ML-r2SCAN predicts that TlHg2O2Br (space group P6222) has a frequency of the strongest IR mode of 538 1/cm. ML-r2SCAN+rVV10 and r2SCAN gives Ca<sub>2</sub>TeSe (space group R-3m) a frequency of the strongest IR mode of 178 1/cm. ML-r2SCAN predicts that YZr<sub>2</sub>F<sub>11</sub> (space group Ibam) has a frequency of the strongest IR mode of 508 1/cm. ML-r2SCAN predicts that Sr<sub>2</sub>PN<sub>3</sub> (space group C2/c) has a frequency of the strongest IR mode of 918 1/cm. ML-r2SCAN+U and HSE06 gives SrLa2VO6 (space group P21/c) a frequency of the strongest IR mode of 314 1/cm. ML-r2SCAN predicts that Al11O15N (space group Fmm2) has a frequency of the strongest IR mode of 562 1/cm. ML-r2SCAN+rVV10 and r2SCAN predicts that AlSiAsS (space group P3m1) has a frequency of the strongest IR mode of 391 1/cm. ML-r2SCAN predicts that La<sub>3</sub>ONS<sub>2</sub> (space group C2/m) has a frequency of the strongest IR mode of 289 1/cm. ML-r2SCAN predicts that Pb<sub>2</sub>NbO<sub>2</sub>(CO<sub>3</sub>)<sub>2</sub>Cl (space group P2<sub>1</sub>) has a frequency of the strongest IR mode of 1444 1/cm. ML-r2SCAN and HSE06 predicts that ThTi<sub>2</sub>PoO<sub>8</sub> (space group C2/c) has a frequency of the strongest IR mode of 319 1/cm. ML-r2SCAN predicts that AsBO<sub>4</sub> (space group I4<sub>1</sub>/amd) has a frequency of the strongest IR mode of 949 1/cm. ML-r2SCAN gives TlCr<sub>2</sub>RhO<sub>8</sub> (space group P2<sub>1</sub>) a frequency of the strongest IR mode of 810 1/cm. ML-r2SCAN predicts that UTe2O9 (space group P-1) has a frequency of the strongest IR mode of 676 1/cm. ML-r2SCAN gives NaAlW<sub>2</sub>O<sub>8</sub> (space group C2/c) a frequency of the strongest IR mode of 797 1/cm. ML-r2SCAN+U and HSE06 gives SrCoF<sub>5</sub> (space group C2/c) a frequency of the strongest IR mode of 553 1/cm.